Surrogate-model predictions

[surrogate HSE06] monoclinic O2Zr, (C_O + Na_Zr) complex (remark: shallow levels aren't counted): transition level above valence band (+5/+3) = 1.11 eV
[estimated HSE06] h-BN, (Fe_B + Co_i) complex (remark: shallow levels aren't counted): transition level above valence band (0/-1) = 5.12 eV